Estimates for ideal, clean interfaces

Q: What does ML-r2SCAN+rVV10 give for hexagonal Be(0001)/monoclinic NbSb₂(001)?
A: The work of separation is 2.7 J/m2.

Q: What does ML-r2SCAN+rVV10 give for cubic TiNiSn(110)/orthorhombic Pb₃O₄(110)?
A: The work of separation is 1.9 J/m2.